Estimated by a model fitted to DFT

We ran surrogate HSE06 on the nearest-neighbour pair of a single C atom replacing O and Ba on the Zr sublattice in monoclinic ZrO2 and found that its reaction energy gain for Ba_Zr(-2) + C_O(+4) → Ba_Zr–C_O(+2) is 3.06 eV.